ML-r²SCAN+rVV10 predicts that glassy Ga0.79Al0.21Ox (remark: a learned potential made the glass) has a per-atom formation energy of -2.3 eV per atom.
ML-r²SCAN+rVV10 predicts that glassy boron-carbon-nitrogen-hydrogen (39 at.% B, 35 at.% C, 13 at.% N and 13 at.% H, density 2.634 g/cm³) (remark: a learned potential made the glass) has a per-atom formation energy of 0.1 eV per atom.
ML-r²SCAN+rVV10 gives amorphous Sn54Ir22Si14W10 oxide (remark: a learned potential made the glass) a per-atom formation energy of -1.9 eV per atom.
ML-r²SCAN+rVV10 predicts that amorphous Hf36Zr24Ti22Ta18 oxide (remark: a learned potential made the glass) has a per-atom formation energy of -3.5 eV per atom.
ML-r²SCAN+rVV10 predicts that amorphous Bi35Te33Ti21B11 oxide (remark: a learned potential made the glass) has a per-atom formation energy of -1.8 eV per atom.
ML-r²SCAN gives melt-quenched amorphous Co0.64W0.22P0.14 (remark: a learned potential made the glass) a per-atom formation energy of 0.0 eV per atom.
ML-r²SCAN+rVV10 gives amorphous Ta37Ni23Hf23Y17 oxide (remark: a learned potential made the glass) a per-atom formation energy of -3.2 eV per atom.
ML-r²SCAN+rVV10 gives amorphous Ba96Sr4 oxide (remark: a learned potential made the glass) a per-atom formation energy of -2.7 eV per atom.
ML-r²SCAN+rVV10 gives glassy Se-Sb-Te (10 at.% Sb and 10 at.% Te, balance Se) (remark: a learned potential made the glass) a per-atom formation energy of 0.0 eV per atom.
ML-r²SCAN predicts that melt-quenched amorphous Fe0.62B0.32Sr0.06 (remark: a learned potential made the glass) has a per-atom formation energy of 0.0 eV per atom.
ML-r²SCAN+rVV10 predicts that glassy Sb0.68Te0.21Si0.11 (remark: a learned potential made the glass) has a per-atom formation energy of 0.1 eV per atom.
ML-r²SCAN+rVV10 predicts that amorphous Ti49Ta40Fe11 oxide (remark: a learned potential made the glass) has a per-atom formation energy of -3.1 eV per atom.
ML-r²SCAN+rVV10 predicts that glassy zirconium hafnium oxynitride (Hf/(Zr+Hf) = 0.26, N/(N+O) = 0.5) (remark: a learned potential made the glass) has a per-atom formation energy of -2.6 eV per atom.
ML-r²SCAN+rVV10 predicts that amorphous Sb50Se31Te19 (remark: a learned potential made the glass) has a per-atom formation energy of -0.1 eV per atom.
ML-r²SCAN+rVV10 predicts that glassy Sn0.47As0.42Ge0.11 (remark: a learned potential made the glass) has a per-atom formation energy of 0.0 eV per atom.
ML-r²SCAN+rVV10 predicts that amorphous Si83Ca17 oxynitride with 50% N (remark: a learned potential made the glass) has a per-atom formation energy of -2.0 eV per atom.